Properties predicted by machine learning for materials that may not exist (not first-principles results):

Within ML-HSE06, monoclinic Ca15Mg6Sb4P2S12 [C2/m] is found to have an estimated band gap of 1.60 eV. Ti3TaC2As2 [P3m1] was studied in ML-HSE06, where its estimated band gap equals 0.00 eV. Within ML-HSE06, Sr4Nb3VO12 [Im-3m] is found to have an estimated band gap of 0.00 eV. Within ML-DD-r2SCANH with spin-orbit coupling, orthorhombic KNaGdScS4 [Pbca] is found to have an estimated band gap of 3.51 eV. Within ML-HSE06, trigonal neodymium gadolinium yttrium telluride Nd4GdY3Te8 [P312] (remark: 4f levels left out) is found to have an estimated band gap of 0.00 eV. monoclinic KBaSrScHf4O12 [P2/c] was studied in ML-HSE06, where its estimated band gap equals 5.44 eV. Within ML-HSE06, monoclinic Eu14Y7Nb8TcO46 [P2] is found to have an estimated band gap of 1.36 eV. Within ML-HSE06, rhombohedral dysprosium gallium oxide DyGa3O6 [R-3c] (remark: 4f levels left out) is found to have an estimated band gap of 4.80 eV. Within ML-HSE06, trigonal SrScIO6 [P312] is found to have an estimated band gap of 4.44 eV. rhombohedral SAgO3 [R3] was studied in ML-DD-r2SCANH with spin-orbit coupling, where its estimated band gap equals 5.93 eV. Within ML-HSE06, orthorhombic strontium vanadium telluride SrVTe3 [Cmc2_1] is found to have an estimated band gap of 0.00 eV. Within ML-HSE06, Tl2Sr11Si17O48 [P1] is found to have an estimated band gap of 4.26 eV.